Estimates, from a fitted model

ML-estimated elastic constant C44 [GPa]
Mg₀.₆₈Fe₀.₃₂O, 109
Mg₀.₉Nb₀.₁PbO₃, 67
LaAlCo, 30.6
NiSn₀.₁₅Sb₁.₈₅S₆, 23.2
Fe₀.₈₄₆Mn₀.₀₉₄O, 51
Er3Sc2Al16Fe8, 65
Y₅In₃, 35.6
CdPd3, 71
NaGaSe₂, 16.2
ScGaBi₂W₂O₁₀, 44.3
CsY₂ZnH₉, 15.4
Nb₆N (P-31m), 66
FePO₃, 47.9
Fe₀.₁Co₀.₉, 124
Rb₂AgBiBr₆, 7.7
Ti₂MnTe₅, 24.6
Fe₁.₈S₁.₂O₄, 36.1
PdSc2O4, 68
Ho₆Fe₂Cu₂Ge₆O₂₅, 46.4
Cr17Si31, 153
K₃Al₂F₉, 21.4
Ba₃C, 1.13
Fe₀.₀₇Ni₀.₉₃, 130
Al₃Se, 34.0
CuC₃, 18.8
Cs₂PrAgCl₆, 7.2
Fe₁.₃₁Si₀.₆₉Zn₁₁, 50
TmMn₆SiGe₅, 84
NbVCu, 67
AlCo₃Pd₂, 97
SrPdF6, 26.6
YCo₄.₃₂Fe₀.₆₈, 59